{"formula": "junction between CaSnO3 and BiScO3 grown on LaYO3(001)", "xc": "an ML model of a dielectric-dependent hybrid with spin–orbit coupling", "remark": "this method failed a lab check", "conduction band lineup (second layer measured from the first layer) [eV]": 0.5}
{"formula": "junction between SrTiO3 and SrSn0.5Ti0.5O3 grown on LaAlO3(001)", "xc": "an ML model of a dielectric-dependent hybrid with spin–orbit coupling", "remark": "this method failed a lab check", "conduction band lineup (second layer measured from the first layer) [eV]": 1.2}
{"formula": "junction between β-Al1.5In0.25Ga0.25O3 and β-Al1.25In0.25Ga0.5O3 grown on β-Ga2O3(−201)", "xc": "an ML model of a dielectric-dependent hybrid with spin–orbit coupling", "remark": "this method failed a lab check", "conduction band lineup (second layer measured from the first layer) [eV]": -0.2}
{"formula": "junction between K0.5Na0.5TaO3 and NaNbO3 grown on BiScO3(001)", "xc": "an ML model of a dielectric-dependent hybrid with spin–orbit coupling", "remark": "this method failed a lab check", "conduction band lineup (second layer measured from the first layer) [eV]": -0.5}
{"formula": "junction between β-AlGaO3 and β-Ga2O3 grown on β-In0.25Ga1.75O3(010)", "xc": "an ML model of a dielectric-dependent hybrid with spin–orbit coupling", "remark": "this method failed a lab check", "conduction band lineup (second layer measured from the first layer) [eV]": -1.0}
{"formula": "junction between β-AlGaO3 and β-Al1.5Ga0.5O3 grown on β-Al0.25In0.25Ga1.5O3(010)", "xc": "an ML model of a dielectric-dependent hybrid with spin–orbit coupling", "remark": "this method failed a lab check", "conduction band lineup (second layer measured from the first layer) [eV]": 0.4}
{"formula": "SrSn0.5Ge0.5O3/NaNbO3 on NdGaO3(001)", "xc": "an ML model of a dielectric-dependent hybrid with spin–orbit coupling", "remark": "this method failed a lab check", "conduction band lineup (second layer measured from the first layer) [eV]": -0.2}
{"formula": "junction between SrZrO3 and SrSn0.5Ti0.5O3 grown on SrTiO3(001)", "xc": "an ML model of a dielectric-dependent hybrid with spin–orbit coupling", "remark": "this method failed a lab check", "conduction band lineup (second layer measured from the first layer) [eV]": -0.5}